Values estimated by a neural network for possibly hypothetical materials (not simulated directly)

Task: estimate the ML-r2SCAN result for In₃PtSc₃Ge₂ (space group P-62m, hexagonal).
Answer: formation enthalpy -0.7 eV/atom